# Values estimated by a neural network for real and hypothetical materials

Compound	Symmetry	System	Functional	Remark	Result
BaGe₃S₉Sr₂	P-1, #2	-	ML-GW (G₀W₀@HSE06)	-	predicted band gap in the presence of spin-orbit coupling 4.14 eV
Ag₂Mg₂Y	I4/mmm, #139	-	ML-DFT-r2SCAN	-	volume-specific absorption cross-section σ_abs/V of a small sphere in H₂O (700–1350 nm) 4.10 μm²/μm³
BiGa15Te8Se32	P21	-	ML-DFT-r2SCAN	-	predicted minimum direct band gap 1.50 eV
Fe2CoGeN	Cmmm	-	ML-DFT-r2SCAN	-	maximum plasma energy ħω_p 2.37 eV
Zr2Pt2AlSb	I-42d	at 300 K	ML-DFT-r2SCAN	-	lattice thermal conductivity κL for 100 nm grains 6.2 W m-1 K-1
Zr5GaBi3	Pm	-	ML-DFT-r2SCAN	-	absorptive part of the interband relative permittivity at 3 eV 14.3
Pd3B on InGaAs2(001)	-	-	ML-r2SCAN with HSE06 band edges	this method failed a lab check	hole injection barrier 0.47 eV
CuFe₂Pt₉Y₂Zn₇	Cmmm, #65	-	ML-DFT-r2SCAN	-	cell volume per atom 15.5 Å^3/atom
P9WS4O23F29	P-1	-	ML-DD-r2SCANH with spin-orbit coupling	-	Eg^dir − Eg (DD-r2SCANH) 0.000 eV
Au₄NiS₃	Cmc2₁, #36	at 300 K	ML-r2SCAN+rVV10	-	thermal diffusivity of the lattice 0.85 mm²/s
As₂Co₃	P-3m1, #164	-	ML-DFT-r2SCAN	-	K/G 2.07
Sr2GeS4	Pnma	-	ML-r2SCAN+rVV10	-	vibrational Helmholtz energy A_vib at 50 K 34.8 meV atom⁻¹
Cr₃GaIn₂MnO₁₀	Imma, #74	-	ML-r2SCAN+U	-	d ln M/d ln V 0.19
film of Bi₁₂GeO₂₀ (110) [I23] on barium hexafluorotitanate (01-12) [R-3m]	-	-	ML-r2SCAN+rVV10 with HSE06 band edges	-	conduction band lineup (Bi₁₂GeO₂₀ measured from BaTiF₆) 0.39 eV
Ba₂IrPtSn₄	Cmcm, #63	-	ML-DFT-r2SCAN	-	stiffness coefficient c13 43 GPa
C₁₄H₂₄Cl₁₂MnTe₈Nb₆	Fm-3m, #225	-	ML-r2SCAN+rVV10	-	vibrational Helmholtz energy A_vib at 100 K 148.6 meV atom⁻¹
B₃O₆Sc	C2/c, #15	-	ML-r2SCAN shifted to the HSE06 gap	-	linear absorption coefficient (direct transitions, 589 nm) 0.0 per μm
AlCoFeV	F-43m, #216	(110) surface plane	ML-DFT-r2SCAN	-	scalar surface stress ½ Tr f (positive if tensile) 1.73 N/m
Mg3TeO6	R-3	neutral Mg vacancy, Mg-rich	ML-DFT-r2SCAN	-	ΔEf without atomic relaxation 10.6 eV
a-Si₃₁Ca₅.₅O₅₅.₉N₇.₆	-	-	ML-r2SCAN+rVV10	a learned potential made the glass	average coordination number of the cations 4.27
B14H24Cl12MnN8Nb6	Fm-3m	-	ML-r2SCAN+rVV10	-	highest LO phonon frequency at Γ 3030 cm⁻¹
Tl2CaGeCl6	R3	-	ML-r2SCAN+rVV10 shifted to the HSE06 gap	-	linear absorption coefficient (direct transitions, 589 nm) 0.0 per μm
Pd5PtZn4	P4/mmm	-	ML-DFT-r2SCAN	-	unscreened Drude plasma energy 6.09 eV
Ca₆In₅	Immm, #71	-	ML-DFT-r2SCAN	-	product of resistivity and electron mean free path along the most favourable axis 20.6 ×10⁻¹⁶ Ω m²
C₂₀H₂₈N₈Na₂NiO₆	P-1, #2	-	ML-DFT-HSE06	-	predicted minimum direct band gap 4.20 eV
GaSb/In0.625Ga0.375P on InP(110)	-	-	ML-HSE06 + spin-orbit coupling	-	predicted band gap of In₀.₆₂₅Ga₀.₃₇₅P 1.19 eV
Ni2Ag3GeO6	P-1	-	ML-r2SCAN+U	-	vl 5.36 km/s
MnS₂SbTeV	Imma, #74	-	ML-DFT-r2SCAN	-	energy by which FM order is favored over the best competing order -26 meV per magnetic atom
AgCuSbAl2	Pmmm	-	ML-DFT-r2SCAN	-	reflectance at 550 nm 64.2 %
AlAs/Al0.4375Ga0.5625As on GaAs(110)	-	-	ML-HSE06 + spin-orbit coupling	-	predicted band gap of Al₀.₄₃₇₅Ga₀.₅₆₂₅As 1.92 eV
Cu₃Ga	I4/mmm, #139	-	ML-DFT-r2SCAN	-	volume-specific absorption cross-section σ_abs/V of a small sphere in H₂O (700–1350 nm) 1.09 μm²/μm³
Al₂I₂O₄V	Amm2, #38	-	ML-r2SCAN and r2SCAN+rVV10	-	ionic dielectric constant 3.97